* amorphous Ca58Al42 oxide: ML-r2SCAN+rVV10 (remark: a learned potential made the glass) dens. 2.95 g cm⁻³
* K4In3AlP4 [Pm], (021) surface: ML-DFT (r2SCAN) surface energy 0.42 J/m²
* Si0.41W0.34Ba0.25O2.09 glass: ML-r2SCAN+rVV10 (remark: a learned potential made the glass) dens. 4.59 g cm⁻³
* BiInO3/BaSnO3 heterostructure, strained to LaInO3 (001): an ML model of a dielectric-dependent hybrid with spin–orbit coupling (remark: this method failed a lab check) valence band lineup (BiInO3 measured from BaSnO3) 1.14 eV
* SnSr2S4 [P2_1/c], (10-1) surface plane, from the bulk band edges: ML-r2SCAN+rVV10 ionisation energy 5.42 eV
* P2/c MgWO4(11-1) on P4mm PbTiO3(100): ML-r2SCAN+rVV10 with HSE06 band edges valence band lineup (MgWO4 measured from PbTiO3) -1.68 eV
* NaBiSe2 [P-3m1], (10-10) surface: ML-DFT (r2SCAN) surface energy 0.39 J/m²
* Ta7BiO19 [P6_322], interstitial O, growth conditions giving the lowest defect formation energy: ML-r2SCAN with HSE06 band edges (remark: further charges may be stable) midgap formation energy 1.73 eV
* Pd3Ni3S8 [R-3m]: ML-DFT (r2SCAN) free-carrier plasma frequency 2.74 eV
* Ra5SiBi2 [Pnma]: ML-hybrid DFT (HSE06) estimated E_g 0.62 eV
* thorium oxide telluride (ThOTe) [P4/nmm]: ML-DFT (r2SCAN) (remark: without LO-TO splitting) highest-frequency Γ mode without LO–TO splitting 442 1/cm
* In0.4375Al0.5625As0.375Sb0.625/Al0.625Ga0.375Sb on In0.75Al0.25As(001): ML-HSE06 with spin–orbit coupling (remark: this method failed a lab check) conduction band lineup (Al0.625Ga0.375Sb measured from In0.4375Al0.5625As0.375Sb0.625) 0.15 eV
* GaAs/AlxGa1−xP (x = 0.8125) heterostructure, strained to InP (001): ML-HSE06 with spin–orbit coupling (remark: this method failed a lab check) valence band lineup (GaAs measured from Al0.8125Ga0.1875P) 0.68 eV
* Ge0.28Sb0.16Te0.56 glass: ML-hybrid DFT (HSE06) (remark: a learned potential made the glass) estimated gap without tail states 1.21 eV
* R-3 BaSnF6(01-12) on P63/mmc WSe2(0001): ML-r2SCAN+rVV10 (remark: this method failed a lab check) W_sep 0.23 J/m²
* ZnMgB [Pnma]: ML-DFT (r2SCAN) incompressibility 95 GPa